Approximate values from a learned model for real and hypothetical materials (not calculations):

According to ML-r2SCAN+rVV10 with HSE06 band edges, the interface between Li (110) and In2O3 (110) (bixbyite type) has an n-type Schottky barrier of -0.57 eV.
According to ML-r2SCAN+rVV10 with HSE06 band edges, the interface between V (110) and fluorite-structured BaF2 (111) has an n-type Schottky barrier of 2.14 eV.
According to ML-r2SCAN+rVV10 with HSE06 band edges, the interface between Ru (0001) and scheelite-structured LiYF4 (101) has an n-type Schottky barrier of 4.27 eV.
At the ML-r2SCAN+rVV10 with HSE06 band edges level, the interface between CuPd (110) and fluorite-structured CaF2 (110) shows an n-type Schottky barrier of 4.78 eV.
At the ML-r2SCAN+rVV10 with HSE06 band edges level, Rh(111) on SiC(11−20) (4H structure) shows an n-type Schottky barrier of 1.76 eV.
According to ML-r2SCAN+rVV10 with HSE06 band edges, the interface between TiAl (101) and Si-terminated X1 oxyorthosilicate-structured La2SiO5 (010) has an n-type Schottky barrier of 1.58 eV.
At the ML-r2SCAN+rVV10 with HSE06 band edges level, the interface between Ir (001) and paratellurite-structured TeO2 (101) shows an n-type Schottky barrier of 2.12 eV.
At the ML-r2SCAN+rVV10 with HSE06 band edges level, the interface between Al3Sc (111) and B-type pentoxide-structured Nb2O5 (111) shows an n-type Schottky barrier of 0.29 eV.